Formula; Symmetry; Theory; Remark; Result
In0.75Ga0.25As0.5625P0.4375/In0.375Al0.625As0.875Sb0.125 interface on a (001) AlAs substrate; -; ML-HSE06+SOC; this method failed a lab check; hole barrier from In0.75Ga0.25As0.5625P0.4375 into In0.375Al0.625As0.875Sb0.125 -0.07 eV
Zn4Ge4SbAs7(110) surface; F-43m; ML-r2SCAN; -; workfunction 4.90 eV
Cs2MnHf2Se6; C2/m; ML-r2SCAN+rVV10; -; heat of formation -1.50 eV/atom
bilayer TaO2Cl; -; ML-r2SCAN+rVV10; this method failed a lab check; reversible work of separation per unit interface area 0.280 J/m²